Mn<sub>3</sub>Fe<sub>4</sub>Se<sub>6</sub>O<sub>24</sub> in P-1, (01-1) surface, from the bulk band edges by ML-r2SCAN+U => ionization energy 6.43 eV
BaNaCa<sub>2</sub>AsH<sub>2</sub>O<sub>7</sub> in Pnma, (112) surface, from the bulk band edges by ML-r2SCAN meta-GGA => ionization energy 5.79 eV
C<sub>2</sub>H<sub>10</sub>F<sub>10</sub>As<sub>2</sub>Np<sub>2</sub> in C2/c, (110) surface, from the bulk band edges by ML-r2SCAN+rVV10 => ionization energy 5.15 eV
BeZn<sub>3</sub>O<sub>4</sub> in R-3m, (0001) surface, from the bulk band edges by ML-HSE06 hybrid DFT => ionization energy 6.64 eV
RbCrV<sub>2</sub>O<sub>7</sub> in P2<sub>1</sub>/c, (11-1) surface, from the bulk band edges by ML-r2SCAN+U => ionization energy 6.61 eV
Rb<sub>2</sub>AgSbCl<sub>6</sub> in Fm-3m, (100) surface, from the bulk band edges by ML-HSE06 hybrid DFT => ionization energy 4.84 eV
Cs2PbF6 in P-3m1, (10-12) surface, from the bulk band edges by ML-HSE06 hybrid DFT => ionization energy 10.41 eV
Lu<sub>2</sub>ZrO<sub>5</sub> in P-1, (100) surface, from the bulk band edges by ML-HSE06 hybrid DFT => ionization energy 6.59 eV
Pt<sub>3</sub>As<sub>2</sub>S<sub>8</sub> in P-3m1, (0001) surface, from the bulk band edges by ML-HSE06 hybrid DFT => ionization energy 6.54 eV
MgYH<sub>4</sub>·H<sub>2</sub>O in P2<sub>1</sub>/c, (001) surface, from the bulk band edges by ML-HSE06 hybrid DFT => ionization energy 6.43 eV
BaPdO3 in R-3, (01-12) surface, from the bulk band edges by ML-HSE06 hybrid DFT => ionization energy 5.21 eV
lead diselenide (PbSe<sub>2</sub>) in Pa-3, (100) surface, from the bulk band edges by ML-HSE06 hybrid DFT => ionization energy 4.21 eV
MgP<sub>4</sub>O<sub>10</sub>·4H<sub>2</sub>O in P-1, (110) surface, from the bulk band edges by ML-r2SCAN+U => ionization energy 8.09 eV
La<sub>2</sub>SnSb<sub>2</sub>O<sub>10</sub> in P2, (100) surface, from the bulk band edges by ML-r2SCAN meta-GGA => ionization energy 6.09 eV
LaRbTeSe in R-3m, (02-21) surface, from the bulk band edges by ML-r2SCAN+rVV10 => ionization energy 4.69 eV
SnC<sub>3</sub>O<sub>8</sub> in Immm, (001) surface, from the bulk band edges by ML-HSE06 hybrid DFT => ionization energy 9.35 eV